Estimated by a model fitted to DFT

formula & functional & interface separation energy [J/m2] \\
\hline
LaMg (100) [Pm$\bar{3}$m]/MoP (0001) [P$\bar{6}$m2] & estimated r2SCAN+rVV10 & 3.26 \\
LaRu$_{2}$ (100) [Fd$\bar{3}$m]/Ru$_{2}$Si (100) [Pnma] & estimated r2SCAN+rVV10 & 4.53 \\